We used a machine-learned model to estimate what the named method would give for every value below; these are not calculations or measurements. Some random noise has been added.

The short answer is that the surrogate DFT (r2SCAN) dopant segregation energy (best interface site relative to the semiconductor interior, negative if the interface is preferred) for nitrogen on a host lattice site at the interface that Si(001) forms with Lu (remark: an idealized interface) is about -3.3 eV.
The value we adopt for the surrogate hybrid DFT (HSE06) E<sub>bind</sub> (neutral defects, positive means attraction) of Na at the Zr position next to a Hf interstitial in hafnium zirconate (HfZrO<sub>4</sub>) (Pc, monoclinic, alloy in an ordered configuration) is 7.94 eV.
Note on the B2V cluster in germanium with an extra chromium atom between lattice sites attached: trapping energy (energy released when the neutral cluster binds one more neutral interstitial) with surrogate hybrid DFT (HSE06) is 4.1 eV.
For Cu at the Ge position complexed with B at an interstitial site in zinc blende SiGe (F4̄3m, cubic, an ordered alloy), surrogate hybrid DFT (HSE06) gives the association energy for neutral pair from neutral constituents (energy released on pairing) as 3.7 eV.
The predicted E<sub>b</sub> for neutral pair from neutral constituents (energy cost of separating the pair) for interstitial B next to interstitial Fe in zinc-blende SiGe (F-43m, an ordered alloy), using surrogate hybrid DFT (HSE06), is 2.45 eV.
Checked the surrogate DFT (r2SCAN) dopant segregation energy for a substitutional silicon atom at the interface between Hf3Si2 (U3Si2 type) and Ge(111) (remark: an idealized interface) and got -0.5 eV.
